Surrogate-model predictions

According to surrogate HSE06, Te substituting for N paired with interstitial H in wurtzite AlN (P63mc) has an association energy for Te_N(+1) + H_i(-1) → Te_N–H_i(0) of 1.07 eV.

According to ML-HSE06, the nearest-neighbour pair of an interstitial F atom and substitutional P on the Ga site in wurtzite GaN has a binding energy (positive if they attract) (between neutral defects) of 3.27 eV.

At the ML-estimated HSE06 level, Sc on Hf's site next to Ta on Hf's site in monoclinic HfO2 shows an association energy for Sc_Hf(-1) + Ta_Hf(-1) → Sc_Hf–Ta_Hf(-2) of -0.15 eV.

At the ML-predicted HSE06 level, a nearest-neighbor pair of a Na interstitial and the O vacancy in α-Al2O3 shows a complex binding energy with E_F at mid-gap of 0.99 eV.

According to ML-estimated HSE06, an empty Si lattice site and Fe at an interstitial site on neighbouring sites in 4H-SiC has a stabilization energy of the pair in v_Si(-1) + Fe_i(0) → v_Si–Fe_i(-1) of 3.59 eV.

According to estimated HSE06, a complex of a cobalt atom at an interstitial site and an extra, interstitial fluorine atom in monoclinic ZrO2 has a E_B (neutral) of 3.17 eV.